Machine-learning estimates, not calculations

ML-r²SCAN+rVV10 gives PtSn(10-10) covered by VNi3(101) a work per unit area to separate the interface into two free surfaces of 3.4 J m⁻².

ML-r²SCAN+rVV10 predicts that cubic CdS(100) covered by Ti8C5(01-12) (remark: this method failed a lab check: work of separation) has a work per unit area to separate the interface into two free surfaces of 2.6 J m⁻².

ML-r²SCAN+rVV10 predicts that IrSi(011) covered by Ta2C(01-11) has a work per unit area to separate the interface into two free surfaces of 3.6 J m⁻².

ML-r²SCAN+rVV10 gives HfH2(101) covered by Ag3Sn(001) a work per unit area to separate the interface into two free surfaces of 1.7 J m⁻².